Calculated results with some random noise added

{"compound": "HfO2", "space_group": "Pca21", "system": "Ti on Hf's site next to a vacancy of O", "method": "approximate HSE", "(+/2+) double donor level above the valence band [eV]": 3.48}